Output of a DFT surrogate for materials that may not exist:

Crystal & Space group & Case & Method & Remark & Result \\
\hline
Ba4La4Mg3Al5Ir3 & P3m1 & - & ML-r²SCAN & - & direction-averaged coefficient of linear thermal expansion (CLTE) at 300 K 13.2 ppm/K \\
CdBeSe$_{2}$ & No. 160 & Be vacancy ($\mathrm{V_{Be}}$) diffusion, ion charge: 2, path: the easiest & ML-r2SCAN+rVV10 on a learned potential's paths & - & E$_{mig}$ 1.15 eV \\
lanthanum yttrium oxide (110)/barium magnesium fluoride (010) & - & - & ML-r2SCAN+rVV10 with HSE06 band edges & - & VBO (LaYO$_{3}$ relative to BaMgF$_{4}$) 4.08 eV \\
SrPb$_{2}$Po$_{3}$ & No. 71 & (103) facet & ML-r2SCAN+rVV10 & - & surface energy 0.37 J/m^2 \\
bilayer MnCI & - & - & ML-r2SCAN+rVV10 & this method failed a lab check & interfacial work of separation 0.275 J/m^2 \\
sodium arsenide & No. 225 & - & ML-r2SCAN+rVV10 & without LO-TO splitting & ω$_{max}$(Γ) 187 cm-1 \\
Cu$_{2}$ErSbO$_{6}$ & No. 225 & (111) facet, from the bulk band edges & ML-HSE & 4f levels left out & VBM depth below vacuum 7.07 eV \\
tungsten diselenide (0001)/scandium trialuminide (100), fit 2 & - & - & ML-r2SCAN+rVV10 & this method failed a lab check & separation work 0.62 J/m^2 \\